Rb₃Mg₂(P₂O₇)₂ (P1, No. 1), neutral point defect V_O, O-rich by ML-r2SCAN+U → formation energy 0.37 eV